Estimates, from a fitted model

# ML-estimated shear sound velocity [km·s⁻¹]; ML-estimated melting point [K]
Co2CO 3.28, 1400
Zr1.12Ir0.98As0.09Sb0.81 2.54, 2100
Na0.03K0.97F 2.58, 1100
Sm2Re2Se7 2.04, 1500
Zr0.44Ti0.56 2.56, 1700
MgPr2CaO5 3.55, 2100
Sc2Mo3O12 [Pbcn] 2.66, 1400
Fe2BaS4 2.03, 1300
AlCr2N 4.38, 1800
Cu0.67Ag0.33InTe2 1.73, 1000
ZnLa2Si2 2.96, 1700
Cu0.97Mn0.03P4O11 3.09, 970
ZnH4SO6 2.58, 640
Ba0.92Ni4Sb8.5Sn3.5 2.39, 1100
P0.4Ti0.72Ir0.98Ge0.9 2.73, 1800
GdFe 1.95, 1300
FeNb2Ge 3.35, 1900
Sn0.7Pb0.3 [#141] 1.38, 490